Estimates for ideal, clean interfaces

{"compound": "tetragonal TiH2(101)/AlB2-type YbSi2(10-11)", "method": "estimated r2SCAN+rVV10", "work of separation [J m-2]": 1.7}
{"compound": "Rh(001) on top of rutile-type TiO2(101)", "method": "estimated r2SCAN+rVV10", "remark": "this method failed a lab check: a work of adhesion's change between two substrates", "work of separation [J m-2]": 1.9}
{"compound": "Pd(111) on top of CaTiO3(100)", "method": "estimated r2SCAN+rVV10", "remark": "this method failed a lab check: a work of adhesion's change between two substrates", "work of separation [J m-2]": 1.1}
{"compound": "orthorhombic P2O5(100)/cubic RuGe(100)", "method": "estimated r2SCAN+rVV10", "work of separation [J m-2]": 0.4}
{"compound": "Cd(0001) on top of ZrC(110)", "method": "estimated r2SCAN+rVV10", "remark": "this method has passed no lab check, and failed one on pairs that react", "work of separation [J m-2]": 2.3}
{"compound": "cubic Co2MnGa(110)/cubic CsPbF3(110)", "method": "estimated r2SCAN+rVV10", "remark": "this method failed a lab check: work of separation", "work of separation [J m-2]": 0.9}
{"compound": "hexagonal SrAs(10-10)/tetragonal Ba2SnO4(001)", "method": "estimated r2SCAN+rVV10", "work of separation [J m-2]": 0.6}
{"compound": "rhombohedral Sb(0001)/rhombohedral RbSmO2(0001)", "method": "estimated r2SCAN+rVV10", "remark": "this method failed a lab check: work of separation", "work of separation [J m-2]": 0.3}
{"compound": "P213 RhSi(110) on I41/a HfGeO4(001)", "method": "estimated r2SCAN+rVV10", "remark": "this method failed a lab check: work of separation", "work of separation [J m-2]": 0.8}
{"compound": "orthorhombic KAuO2(010)/tetragonal CuGaSe2(101)", "method": "estimated r2SCAN+rVV10", "work of separation [J m-2]": 0.4}
{"compound": "orthorhombic CaTi2O4(010)/rhombohedral CuRhO2(10-14)", "method": "estimated r2SCAN+rVV10", "remark": "this method failed a lab check: work of separation", "work of separation [J m-2]": 3.2}
{"compound": "Cmcm ZrSi2(010) on C2/m Al2O3(100)", "method": "estimated r2SCAN+rVV10", "remark": "this method failed a lab check: work of separation", "work of separation [J m-2]": 1}